Machine-learning estimates for real and hypothetical materials.

formula  symmetry  system  method  remark  result
Sc2TeO2  Immm, no. 71  -  ML-r2SCAN  -  cohesive energy with SOC 6.1 eV atom⁻¹
cubic CaF2(110) on an α-GaGeTe(0001) substrate  -  -  ML-r2SCAN+rVV10  -  interfacial dipole shift 0.0 eV
Ga-Cu-Pd-Rh compound Ga9Cu4Pd2Rh9  Immm, no. 71  -  ML-r2SCAN  -  ⟨ε_2^inter⟩ (800–2500 nm) 36
indium thallium protactinium chloride (InTlPaCl6)  C2/c, no. 15  -  ML-r2SCAN+rVV10  -  m*_DOS,h 20 m_e
ZnCeLi3Br2ClF6  Pc, no. 7  -  ML-r2SCAN shifted to the HSE06 gap  -  direct-transition absorption onset at α = 1 × 10⁴ cm⁻¹ 2.2 eV
barium silver lead selenide (BaAg2PbSe4)  I222, no. 23  point defect v_Ag  ML-r2SCAN+rVV10 with HSE06 band edges  further charges may be stable  (0/−) acceptor level below the conduction band 0.5 eV
trigonal La2O3(0001) with a hexagonal MnSb(10-10) overlayer  -  -  ML-r2SCAN+rVV10 with HSE06 band edges  this method failed a lab check  p-SBH 3.0 eV
Hf4C2SbBi  P-6m2  -  ML-r2SCAN  -  ρλ along the worst axis 34 ×10⁻¹⁶ Ω m²
Mg-Zn-V compound Mg2Zn4V5  Immm, no. 71  -  ML-r2SCAN  -  volume-normalized absorption cross section of a small nanosphere in water (700–1350 nm) 3.8 μm²/μm³
C28Ga16N4O2S2  P-1, no. 2  -  ML-r2SCAN + SOC  -  spin-orbit-induced spin splitting in the valence band 0.0 meV
Sr-Cu-Au-Sn compound Sr2CuAu6Sn  C2/m, no. 12  -  ML-r2SCAN  -  cohesive energy with SOC 3.6 eV atom⁻¹
MoNb2C2  C2/c  -  ML-r2SCAN  -  L* (CIELAB colour) 78
GaSCl  P3m1, no. 156  -  ML-r2SCAN  -  hydrostatic pressure coefficient of the energy gap 33 meV/GPa
Ta2Co2Cu3RaO12  Pn-3, no. 201  -  ML-r2SCAN  -  largest phonon band gap 40 cm⁻¹
AlTi4C2Sb  P-6m2, no. 187  -  ML-r2SCAN  -  predicted band-gap energy (incl. SOC) 0.0 eV
Pt14Ir6In3TiSc8  Im-3m, no. 229  -  ML-r2SCAN  -  lowest volume plasmon energy E_p 13 eV
junction between Al0.125Ga0.875As and Si0.78125Ge0.1875Sn0.03125 grown on Ge(110)  -  -  ML-HSE06 + SOC  -  predicted E_g(second layer) 0.9 eV
Ca3MgAg2  P4/mmm  -  ML-r2SCAN  -  bulk modulus 33 GPa
HScO2  P21, no. 4  -  ML-r2SCAN, of the electrons alone, at long wavelengths  -  index of refraction (n) 1.9
Hf-Ni-Pt compound Hf2NiPt  P21/m, no. 11  -  ML-r2SCAN  -  Debye temperature θ_D 246 K
amorphous W82As11Si7 oxide  -  -  ML-r2SCAN+rVV10  a learned potential made the glass  average coordination number of the cations 4.9
tantalum niobium antimonide (Ta4NbSb)  C2/m, no. 12  -  ML-r2SCAN  -  450 nm reflectance 52 %
Gd-Zn-Cu-Ag compound Gd3Zn12Cu8Ag3  P42/mcm, no. 132  -  ML-r2SCAN  -  elastic constant C11 152 GPa
YbNa2P4O12  I-4, no. 82  -  ML-r2SCAN  -  predicted band-gap energy (incl. SOC) 0.0 eV